Rough figures, taken from calculations and perturbed at random

Task: estimate the approximate r²SCAN result for interstitial Al diffusion in indium monophosphide (q=+3).
Answer: Em (3D) 1.82 eV

Q: What does approximate HSE give for migration of the F_O–V_O pair in tetragonal zirconium(IV) oxide (q=+1) (remark: At the highest saddle the closed shell isn't the lowest electronic state)?
A: The migration energy barrier Em parallel to the (0 0 1) plane is 2.03 eV.

Q: What does approximate r²SCAN give for Ge migration by the interstitial mechanism in MgO [Fm-3m] (rock-salt, charge +2)?
A: The Em (3D) is 1.86 eV.

Q: What does approximate HSE give for Ca_Ga-Zn_Ga in β-gallium sesquioxide?
A: The binding energy Eb for EF at the CBM (positive = bound) is -0.25 eV.

Task: estimate the approximate HSE result for interstitial N diffusion in corundum aluminum(III) oxide (q=+3) (remark: r2SCAN's barrier changed by +0.36 eV from the smaller supercell to the larger, so it may not be converged in the cell's size).
Answer: Em (3D) 2.62 eV

Task: estimate the approximate HSE result for Si_Ga-Te_P in gallium monophosphide.
Answer: binding energy Eb for Si_Ga¹⁺ + Te_P¹⁺ + 2 e⁻ -> (Si_Ga–Te_P)⁰ (positive = bound) 1.22 eV

Q: What does approximate HSE give for W_Hf-V_Hf in m-hafnium(IV) oxide (remark: W_Hf–v_Hf can rearrange into a lower defect; v_Hf(-4) may not be converged)?
A: The binding energy Eb for EF at midgap (positive = bound) is 2.5 eV.

Q: What does approximate HSE give for Si_Ga-Nᵢ in gallium mononitride?
A: The binding energy Eb for neutral defects (positive = bound) is 1.94 eV.

Task: estimate the approximate HSE result for Ti_Al-Zn_Al in aluminium nitride.
Answer: binding energy Eb for Ti_Al⁰ + Zn_Al¹⁻ -> (Ti_Al–Zn_Al)¹⁻ (positive = bound) -0.01 eV

Q: What does approximate HSE give for C_Si-O_C in beta-carborundum?
A: The binding energy Eb for C_Si⁰ + O_C²⁺ -> (C_Si–O_C)²⁺ (positive = bound) is 1.15 eV.

Q: What does approximate HSE give for Ta_Hf-V_O in monoclinic hafnium zirconate [No. 7] (alloy with ordered site occupancy)?
A: The charge-state transition level (0/1-) referenced to the VBM is 4.94 eV.

Task: estimate the approximate HSE result for C_As-V_B in cubic boron monoarsenide.
Answer: charge-state transition level (0/1-) under the CBM 1.57 eV

Q: What does approximate HSE give for Si on Ge's site next to Si on Ge's site in diamond-cubic Ge [Fd-3m]?
A: The binding energy Eb for neutral defects (positive = bound) is 0.4 eV.

Task: estimate the approximate r²SCAN result for migration of the Al_Ti–V_Ti pair in rutile titanium(IV) oxide (q=-5) (remark: The guest and the vacancy have formal charges of one sign, so they may repel, and be kept together only by the definition).
Answer: Em (3D) 1.4 eV

Q: What does approximate r²SCAN give for migration of the Cl_O–V_O pair in rutile germanium(IV) oxide (q=+3) (remark: The guest and the vacancy have formal charges of one sign, so they may repel, and be kept together only by the definition)?
A: The Em (3D) is 2.41 eV.

Task: estimate the approximate r²SCAN result for Ar migration by the interstitial mechanism in InGaAs2 [P-4m2] (ordered zinc-blende, charge 0) (remark: In r2SCAN, at the highest saddle, a mostly filled level lies 0.19 eV above the host's conduction edge, so with that method's gap the defect may not hold this charge there).
Answer: migration energy barrier Em parallel to the (0 0 1) plane 0.52 eV

Task: estimate the approximate HSE result for Mg_Zn-Hᵢ in monoclinic indium gallium zinc oxide [No. 10] (alloy with ordered site occupancy).
Answer: binding energy Eb for EF at the CBM (positive = bound) 0.17 eV

Task: estimate the approximate HSE result for Al_Si-Al_Si in sinoite (disilicon dinitride oxide).
Answer: binding energy Eb for Al_Si⁰ + Al_Si⁰ -> (Al_Si–Al_Si)⁰ (positive = bound) -0.01 eV